ML-r²SCAN+rVV10 shifted to the HSE06 gap gives CdIn2O2S2 [C2, no. 5] an optical absorption coefficient for vertical transitions at a wavelength of 589 nm of 1.4 per μm.
ML-r²SCAN+rVV10 shifted to the HSE06 gap predicts that AgAl3Sb2Te2 [P-4m2, no. 115] has an optical absorption coefficient for vertical transitions at a wavelength of 589 nm of 2.2 per μm.
ML-r²SCAN shifted to the HSE06 gap predicts that K5TaO5 [C2/c] has an optical absorption coefficient for vertical transitions at a wavelength of 589 nm of 0.0 per μm.
ML-r²SCAN shifted to the HSE06 gap predicts that AcInO3 [P6_3cm, no. 185] has an optical absorption coefficient for vertical transitions at a wavelength of 589 nm of 0.0 per μm.
ML-r²SCAN+rVV10 shifted to the HSE06 gap predicts that C13H11NO3S [P-1] has an optical absorption coefficient for vertical transitions at a wavelength of 589 nm of 0.0 per μm.
ML-r²SCAN shifted to the HSE06 gap gives BaNbF6 [C2/m, no. 12] an optical absorption coefficient for vertical transitions at a wavelength of 589 nm of 0.0 per μm.
ML-r²SCAN shifted to the HSE06 gap gives DyMoB4 [Pbam, no. 55] an optical absorption coefficient for vertical transitions at a wavelength of 589 nm of 56.2 per μm.
ML-r²SCAN shifted to the HSE06 gap predicts that Na2Al2O3F2 [C2/m, no. 12] has an optical absorption coefficient for vertical transitions at a wavelength of 589 nm of 0.0 per μm.
ML-r²SCAN shifted to the HSE06 gap predicts that NiSi3P4 [I-42m, no. 121] has an optical absorption coefficient for vertical transitions at a wavelength of 589 nm of 17.3 per μm.
ML-r²SCAN+rVV10 shifted to the HSE06 gap gives GdAsSe3 [P2_1/m, no. 11] an optical absorption coefficient for vertical transitions at a wavelength of 589 nm of 11.2 per μm.
ML-r²SCAN+rVV10 shifted to the HSE06 gap predicts that Rb2BeCl4 [P2_1/m, no. 11] has an optical absorption coefficient for vertical transitions at a wavelength of 589 nm of 0.0 per μm.
ML-r²SCAN+U shifted to the HSE06 gap gives Ca2CrSbO6 [I4/m, no. 87] an optical absorption coefficient for vertical transitions at a wavelength of 589 nm of 0.0 per μm.
ML-r²SCAN+rVV10 shifted to the HSE06 gap gives BaMgGeSe4 [P2_1/m, no. 11] an optical absorption coefficient for vertical transitions at a wavelength of 589 nm of 0.0 per μm.
ML-r²SCAN shifted to the HSE06 gap gives NaEuW2O8 [I-4, no. 82] an optical absorption coefficient for vertical transitions at a wavelength of 589 nm of 0.0 per μm.
ML-r²SCAN shifted to the HSE06 gap gives Na3RhCl6 [P2_1/c, no. 14] an optical absorption coefficient for vertical transitions at a wavelength of 589 nm of 0.0 per μm.
ML-r²SCAN+rVV10 shifted to the HSE06 gap gives CdC10N2F8Cl2 [Cmmm, no. 65] an optical absorption coefficient for vertical transitions at a wavelength of 589 nm of 0.0 per μm.
ML-r²SCAN shifted to the HSE06 gap gives NaSr4(BO3)3 [Cc, no. 9] an optical absorption coefficient for vertical transitions at a wavelength of 589 nm of 0.0 per μm.
ML-r²SCAN+rVV10 shifted to the HSE06 gap gives PtC10N2H8Ba2Cl2 [P-1, no. 2] an optical absorption coefficient for vertical transitions at a wavelength of 589 nm of 0.0 per μm.
ML-r²SCAN+U shifted to the HSE06 gap predicts that Y2SrMnO6 [P21/c] has an optical absorption coefficient for vertical transitions at a wavelength of 589 nm of 0.0 per μm.
ML-r²SCAN+rVV10 shifted to the HSE06 gap gives C18H12Lu2O14 [P-1, no. 2] an optical absorption coefficient for vertical transitions at a wavelength of 589 nm of 0.0 per μm.
ML-r²SCAN+rVV10 shifted to the HSE06 gap gives ordered NaInTe1.5Se0.5 [C2, no. 5] an optical absorption coefficient for vertical transitions at a wavelength of 589 nm of 0.2 per μm.
ML-r²SCAN+rVV10 shifted to the HSE06 gap gives Te8H6Os6O5 [P-1, no. 2] an optical absorption coefficient for vertical transitions at a wavelength of 589 nm of 16.6 per μm.
ML-r²SCAN+rVV10 shifted to the HSE06 gap predicts that PdSe6F2 [P21/c] has an optical absorption coefficient for vertical transitions at a wavelength of 589 nm of 1.2 per μm.
ML-r²SCAN+U shifted to the HSE06 gap gives Mn3Cr2Sb(AsO4)6 [P1] an optical absorption coefficient for vertical transitions at a wavelength of 589 nm of 2.1 per μm.